1. Sc6TeSe3 in P2_1/m: ML-r2SCAN+rVV10 minimum Drude plasma frequency over polarization directions 1.39 eV
2. Sn3Pd2Y in Cmcm: ML-DFT-r2SCAN minimum Drude plasma frequency over polarization directions 3.10 eV
3. Pb2Cu12Ga9In in P3: ML-DFT-r2SCAN minimum Drude plasma frequency over polarization directions 4.51 eV
4. AlRu2Y3 in P4/mmm: ML-DFT-r2SCAN minimum Drude plasma frequency over polarization directions 4.50 eV
5. LaAs2Sb2 in Cmcm: ML-r2SCAN+rVV10 minimum Drude plasma frequency over polarization directions 0.85 eV
6. GaCo4Mg5 in P4/mmm: ML-DFT-r2SCAN minimum Drude plasma frequency over polarization directions 3.04 eV
7. La4Ni3Ir in Pm: ML-DFT-r2SCAN minimum Drude plasma frequency over polarization directions 2.81 eV
8. In3Ir2La3 in P-62m: ML-DFT-r2SCAN minimum Drude plasma frequency over polarization directions 3.05 eV